Formula & Symmetry & Functional & Effective mass of electrons [m_0] \\
\hline
Cs2FeF4 & I4/mmm & ML-r2SCAN+U & 0.53 \\